Surrogate-model predictions

surrogate HSE06 gives the nearest-neighbour pair of Ta occupying one Hf site and a single Li interstitial in monoclinic HfO2 an energy released by the reaction Ta_Hf(-1) + Li_i(+1) → Ta_Hf–Li_i(0) of 0.57 eV.
estimated HSE06 predicts that one H atom in an interstitial position next to interstitial Na in 3C-SiC (F-43m) (remark: shallow levels aren't counted) has a transition level for +2/0 relative to the VBM of 1.22 eV.